| crystal | space group | functional | CIE L* |
|---|---|---|---|
| Sc2SiTe5 | P4/mmm | ML-r2SCAN+rVV10 | 70.6 |
| SrGeIr2PdN2 | R3 | ML-r2SCAN | 73.6 |
| Ta2Nb3W2 | C2/m | ML-r2SCAN | 79.0 |
| AgBeCu2Sc2Zn15 | P4/mbm, tetragonal | ML-r2SCAN | 82.1 |
| Ni2P2SrY | P-3m1, trigonal | ML-r2SCAN | 71.1 |
| Sr2Mg4Ge3Al | P-4m2 | ML-r2SCAN | 71.1 |
| PPd6SbSr2 | R-3m, rhombohedral | ML-r2SCAN | 74.4 |
| Hf3Sn2 | Cmcm | ML-r2SCAN | 75.5 |
| Ba2CrZn | Cm, monoclinic | ML-r2SCAN | 76.5 |
| RhSrZn2 | Cmcm, orthorhombic | ML-r2SCAN | 81.1 |
| Mg3WIr4 | P4/mmm | ML-r2SCAN | 78.6 |
| LiSn3Te4 | I4/mmm, tetragonal | ML-r2SCAN+rVV10 | 81.6 |
| Ag4Ca3Ge4Si3 | Pmm2, orthorhombic | ML-r2SCAN | 73.6 |
| Pd4Au3In | I4/mmm | ML-r2SCAN | 81.7 |
| ErPt2Sn | P63/mmc | ML-r2SCAN | 72.1 |
| Cu2GeHgS2Te2 | C2, monoclinic | ML-r2SCAN+rVV10 | 63.1 |
| B2Mg3Rh5 | P4/mbm, tetragonal | ML-r2SCAN | 76.5 |
| Cu3Ga2Pd4 | C2/m, monoclinic | ML-r2SCAN | 81.5 |
| Ag4Ni3Y3Zn4 | P-62m, hexagonal | ML-r2SCAN | 82.7 |
| AuCa2Pt2 | Immm, orthorhombic | ML-r2SCAN | 72.0 |
| La3Sc | Imm2, orthorhombic | ML-r2SCAN | 86.8 |
| MnAlSn3 | I4mm | ML-r2SCAN | 85.7 |
| Be2Hf2Ti3 | Cmcm, orthorhombic | ML-r2SCAN | 79.6 |
| Ga2NbPd3 | P4/mmm, tetragonal | ML-r2SCAN | 75.7 |
| Mn3SZr4 | P63/mmc, hexagonal | ML-r2SCAN | 78.2 |
| CaRhBC | P4/nmm | ML-r2SCAN | 74.3 |
| YLuAlNiRh2 | Imm2 | ML-r2SCAN | 79.1 |
| Y6Sc9Ir5N5 | Cmcm | ML-r2SCAN | 71.3 |
| Ca2GeBi | R3m | ML-r2SCAN+rVV10 | 68.9 |
| NiPt2Y3Zn3 | P-62m, hexagonal | ML-r2SCAN | 78.4 |
| BLa2N2Sn2Zn | C2/m, monoclinic | ML-r2SCAN | 72.9 |
| GaGe2La2 | Immm, orthorhombic | ML-r2SCAN | 77.5 |